Rough figures, taken from calculations and perturbed at random.

In approximate HSE06, the binding energy of the complex (neutral defects, isolated defects minus complex) associated with Ga on As's site next to Te on As's site in zinc-blende GaAs (F-43m) is 2.0 eV.
Based on approximate HSE06, the E_mig for 3D diffusion for Zr migration by the vacancy mechanism in SnO2 (P42/mnm, rutile, on Sn's site, paired with a vacancy of Sn, charge -4) is estimated at 3.16 eV.
For the Al0.9375Ga0.0625P/Al0.25Ga0.75P heterojunction on a (110) Al0.9375Ga0.0625P substrate, approximate HSE06 + SOC gives the band offset VBM(first layer) − VBM(second layer) as -0.35 eV.
Result for Al migration by the interstitial mechanism in Ga2O3 (C2/m, β-phase, charge +3), approximate r²SCAN level, migration barrier along [0 0 1]: about 0.65 eV.
In this work, the metastable charge-state transition level (1-/2-) under the CBM for Ca on Zr's site next to Si on Zr's site in monoclinic ZrO2 (P21/c) at the approximate HSE06 level is about 3.78 eV.
With exchange and correlation described by approximate r²SCAN, the migration barrier along [0 1 0] for V_O-mediated C_O diffusion in anatase TiO2 (charge state 0) is about 2.22 eV.
The approximate HSE06 result for the metastable charge-state transition level (1-/2-) under the CBM of a calcium–tin defect pair (Ca_Hf–Sn_Hf) in monoclinic HfO2 (P2_1/c) is 4.1 eV.
In approximate r²SCAN, the energy of the substitutional solute in the first atomic layer on the Si side, relative to the primary interface site associated with a substitutional Bi impurity (Ge or Si site) at the Si0.5Ge0.5-on-Si(111) interface (at a coverage of 1.95 × 10¹⁴ atoms cm⁻²) (remark: the alloy is an ordered stand-in) is -0.05 eV.
Note that the approximate r²SCAN E_mig for 3D diffusion for Ga migration by the vacancy mechanism in Ge (Fd-3m, diamond-cubic, on Ge's site, paired with a vacancy of Ge, charge -2, unpaired electrons: 1) (remark: The final single points moved r2SCAN's barrier by -0.14 eV, so it depends on the k-points, or on which electronic state a run finds; At the lowest form or the saddle a carrier is only weakly bound, and spreads over much of the supercell; The program warned of excitonic_instability at the lowest form or on the highest hop, so an electronic state may not be the lowest) is about 0.44 eV.
Approximate HSE06 + SOC predicts the band offset CBM(second layer) − CBM(first layer) for the CdS0.375Se0.5625Te0.0625/GaSb heterojunction on a (110) GaSb substrate (remark: this method failed a lab check: barrier for electrons) to be about 0.90 eV.
The entry for a carbon–hydrogen defect pair (C_O–H_i) in monoclinic ZrO2 records the approximate HSE06 binding energy of the complex (C_O^2- + H_i^1+ -> (C_O–H_i)^1-, isolated defects minus complex) as 1.6 eV.
In the approximate HSE06 description of N on C's site next to interstitial O in 4H-SiC (P63mc), the binding energy of the complex (neutral defects, isolated defects minus complex) is about 0.67 eV.
The table lists the approximate HSE06 binding energy of the complex (neutral defects, isolated defects minus complex) for a lithium–silicon defect pair (Li_Zn–Si_Zn) in wurtzite ZnO (remark: a level of Li_Zn(0) may be missing; Li_Zn probably holds its hole too weakly here) as about 3.61 eV.
For the band offset VBM(first layer) − VBM(second layer) of Al0.9375Ga0.0625As0.875Sb0.125/Al0.1875Ga0.8125As0.75Sb0.25 on GaAs(001), approximate HSE06 + SOC yields about -0.4 eV.
